A fitted model's guesses for materials that may not exist

We ran ML-r2SCAN meta-GGA on CaMg5Si3AgGe2 (Pm) and found that its rms Fermi velocity ⟨v_F²⟩^(1/2) is 6.21 ×10⁵ m/s.
When trigonal VMnPdRu (P3̄m1, #164) is calculated with ML-r2SCAN meta-GGA, the paramagnetic Curie temperature θp is -549 K.
When tetragonal Y₆MgFeSi₂Ni₂ (P4/mmm, #123) is calculated with ML-r2SCAN meta-GGA, the interband imaginary permittivity ε″ at 1 eV is 29.2.
We ran ML-r2SCAN meta-GGA on tetragonal Ag₄Sn (I4/m, #87) and found that its ρλ along the worst axis is 13.8 ×10⁻¹⁶ Ω m².